Q: What does ML-r²SCAN+rVV10 give for TmBi3Se6 in P2_1/m?
A: The mdh* is 1.3 m0.

Q: What does ML-r²SCAN+rVV10 give for Rh2PdF8 in P2_12_12?
A: The mdh* is 12 m0.

Q: What does ML-DFT (r2SCAN) give for Mn4GeS6 in Cc?
A: The mdh* is 3.1 m0.

Task: estimate the ML-r²SCAN+rVV10 result for Ca2LaCl7 in P2_1.
Answer: mdh* 6 m0

Task: estimate the ML-DFT (r2SCAN) result for K3NaOsO6 in P1.
Answer: mdh* 19 m0

Task: estimate the ML-DFT (r2SCAN) result for ZnSiAs2 in I-42d.
Answer: mdh* 0.5 m0

Task: estimate the ML-DFT (r2SCAN) result for Sr3Li2Nb3SbO14 in P-1.
Answer: mdh* 9 m0

Q: What does ML-DFT (r2SCAN) give for BiGa2AlS6 in C2/c?
A: The mdh* is 3.0 m0.